Estimates for ideal, clean interfaces

ML-estimated r2SCAN+rVV10 gives Fm-3m Pd(111) on P-43m Cu3NbS4(110) (remark: this method failed a lab check: work of separation) a work of separation per unit area of 1.5 J/m2.
ML-estimated r2SCAN+rVV10 gives Pnma Sb2Se3(101) on Pm-3m Mg3NF3(100) a work of separation per unit area of 0.37 J/m2.
ML-estimated r2SCAN+rVV10 predicts that a C15 MgCu$_{2}$ (111)/rhombohedral Ca$_{2}$PI (0001) junction (remark: this method failed a lab check: work of separation) has a work of separation per unit area of 0.39 J/m2.
ML-estimated r2SCAN+rVV10 gives R-3m Bi(0001) on P63/mmc CaIn2P2(0001) (remark: this method failed a lab check: work of separation) a work of separation per unit area of 1 J/m2.
ML-estimated r2SCAN+rVV10 gives P6/mmm LaZn5(10-10) on Fm-3m HoS(100) a work of separation per unit area of 1.48 J/m2.
ML-estimated r2SCAN+rVV10 predicts that an α-Ga (001)/orthorhombic NiGe (101) junction has a work of separation per unit area of 2.21 J/m2.
ML-estimated r2SCAN+rVV10 gives Pnnm PtGe2(010) on Pm-3m CsAu(110) (remark: this method failed a lab check: work of separation) a work of separation per unit area of 1.04 J/m2.
ML-estimated r2SCAN+rVV10 predicts that P63/mmc BN(0001) on Fd-3m C(100) has a work of separation per unit area of 1.22 J/m2.
ML-estimated r2SCAN+rVV10 predicts that a tetragonal TiSb$_{2}$ (112)/β-Mo$_{2}$N (101) junction has a work of separation per unit area of 3.12 J/m2.
ML-estimated r2SCAN+rVV10 gives P63/mmc NbSe2(0001) on I4/mcm Ta2B(001) a work of separation per unit area of 2.61 J/m2.
ML-estimated r2SCAN+rVV10 gives a hexagonal TaB$_{2}$ (10$\bar{1}$1)/cubic Sc$_{3}$InN (100) junction a work of separation per unit area of 3.14 J/m2.
ML-estimated r2SCAN+rVV10 gives a cubic LiZn (111)/cubic SrCl$_{2}$ (111) junction (remark: this method failed a lab check: work of separation) a work of separation per unit area of 0.3 J/m2.